Surrogate-model predictions

- FeRh(110)/RbDyO2(10-14): surrogate r2SCAN+rVV10 (remark: this method failed a lab check: work of separation) ideal work of separation (W_sep) 1.3 J m-2